Learned estimates of DFT results (not calculations)

[ML-r²SCAN+D3] amorphous Si20Ga54Se26 (remark: a learned potential made the glass): predicted gap without tail states = 1.64 eV